Ca6YLu3Ga2O15 (I-42d) | ML-DFT (r2SCAN) | VB1–VB2 splitting: 0.00 eV
Zr5PdPt3Rh5 (I4/mmm, No. 139) | ML-DFT (r2SCAN) | R at λ = 633 nm: 51 %
LaReSi (P4/nmm, No. 129) | ML-DFT (r2SCAN) | daylight transmission at 10 nm thickness: 25 %
AuCAs (P-1, No. 2) | ML-DFT (r2SCAN) | imaginary dielectric function ε2 (interband only) at 1.5 eV: 9
CsRb2GaO3 (C2/m) | ML-hybrid DFT (HSE06) | predicted direct band gap: 4.2 eV
SrAu2Pd (R-3m, No. 166) | ML-DFT (r2SCAN) | T_Debye: 203 K
KLaSiTe4 (P21, No. 4), 300 K | ML-r2SCAN+rVV10 | lattice thermal conductivity: 0.5 W/m-K
Cu3NbSe2S2 (Cmm2, No. 35) | ML-DFT (r2SCAN) | speed of sound (transverse waves): 2.4 km/s
FrScBaF6 (Imma, No. 74) | ML-r2SCAN+U | valence-band density-of-states effective mass: 12 m0
Ba2ZnZrS5 (Cmc21, No. 36) | ML-r2SCAN+rVV10 | specific heat capacity at constant volume cV (T = 298 K): 0.35 kJ/(kg K)
Ba3CaNi4O10 (R-3, No. 148) | ML-DFT (r2SCAN) | magnon bandwidth: 58 meV
La6PrHo3H12S9 (C2221, No. 20) | ML-r2SCAN + SOC | k-linear spin-splitting coefficient of the valence band: 0.081 eV Å
BaSrSn2IrO9 (Cmmm) | ML-DFT (r2SCAN) | largest local spin moment inside an integration sphere: 1.1 μB
Nd2YMgO5Cl (P21/c, No. 14) | ML-r2SCAN + SOC | SOC-induced conduction-band spin splitting: 0 meV
Ba3InSe4I (I4/mcm) | ML-r2SCAN+rVV10 | vibrational Helmholtz energy A_vib at 200 K: -23 meV atom⁻¹
Y3Mn2Rh7 (R-3m, No. 166) | ML-DFT (r2SCAN) | stiffness coefficient c13: 103 GPa